Estimates, from a fitted model

For each compound: ML-estimated lattice constant a [Å]; ML-estimated thermal conductivity [W/(m K)]; ML-estimated H_V [GPa]; ML-estimated highest optical phonon frequency [cm^-1]
intermetallic NaAlAu₃ [Pa3̄], 9.0 24 3.6 280
intermetallic ZrMnAlCo [F4̄3m], 6.4 14 9 330
potassium vanadium nitride (K₇VN₄) [P4₂/nmc], 7.3 1.8 2.1 710
Rb4Mn2HfF12 [I41/amd], 6.9 1.5 1.6 520
Ce₄Ge₂S₃O₇ [I4₁/amd], 7.7 2.6 6.4 640
CaAgSF [P4/nmm], 3.92 1.6 1.7 340
intermetallic LuMg₂₀Cr₂ [Fd3̄m], 14.6 15 2.1 310
cesium tantalum fluoride (CsTaF₆) [R3̄], 8.0 1.1 1.4 690